Machine-learning estimates, not calculations

When hexagonal Zr(0001)/tetragonal MgSiAs2(110) is calculated with ML-estimated r²SCAN+rVV10 (remark: this method failed a lab check: work of separation), the separation work is 2.58 J m-2.